Machine-learning estimates, not calculations

ML-estimated r2SCAN+rVV10 predicts that a Fddd TiSi2 (111)/P41212 SiO2 (001) junction (remark: this method failed a lab check: work of separation) has a work of separation (WoS) of 1.9 J m-2.